Estimates, from a fitted model

# ML-estimated forbidden gap [electron volts]
Ca2CdO2Cl2 = 4.26
La5Fe3TeO15 = 2.23
O5Sr2Y2 = 5.51
FeGd2LaO6 = 2.58
AlPSe4 (C2/m) = 2.25
LaNa3Si2O7 = 5.73
Cu2Zn0.73Cd0.27SnS4 = 1.45
Dy2BaGa2O7 = 4.62
Nd0.85Tb0.15Br3 = 4.29
N3Pd2 = 0.97
Mg4P2Cl3 = 2.79
YGa0.1B2.9H12 = 6.10
Cs1.92Rb0.08Te = 3.38
NaAlSnO4 = 4.52
Rb1.5K0.5SnAs2S6 = 1.98
Na3Cu3Nb2S8 = 2.23